Estimates, from a fitted model

For each compound: ML-estimated shear modulus [GPa]; ML-estimated coefficient of thermal conductivity [W/(m K)]; ML-estimated bulk modulus [GPa]; ML-estimated highest phonon frequency [cm^-1]
Zn2GeSi0.25Sn0.75As4 is 38.2 4.1 70 360
Nb3.5Ge0.5 is 71 10 179 250
CsGd3AlFe3O11 is 57 2.8 141 780
Ti0.9Zr0.1C0.982 is 185 34 238 670
BaLaNaTe3 (Cmcm) is 15.2 1.0 28.0 160
LaCuS0.7Se0.3O (P4/nmm) is 42.5 1.9 86 470
tricopper silicide (Pmmn) is 61 90 145 320
KS4 is 6.6 1.3 11.6 500
Cs3CrO3 is 11.5 0.8 25.5 690
Na2NbAlGe3O11 is 37.1 1.6 76 980
TaNi4 (R-3m) is 97 22 227 300
NaMgGa3O6 is 50 5.0 103 790
HoCoGe0.25Ga4.75 is 58 32 98 270
Zr2InS4 is 25.1 3.4 49.0 370
SrTi(NiBi)2 (F-43m) is 35.0 2.1 75 250
CeB2Si2 is 89 27 127 760
P0.1V1.9O5 is 39.2 3.5 76 1100
Sr2TmSbS6 is 26.8 0.8 54 360
Rh2TlC (P6_3/mmc) is 55 19 160 660
ZnSi4NiFe10 is 82 11 170 400
Ti3F2 is 58 3.9 122 440
PO2 is 18.0 5.0 25.5 1300
Gd2Sr0.94Ba0.06Fe2O7 is 73 3.3 160 680
Sr2TiSiO6 is 119 6.3 180 830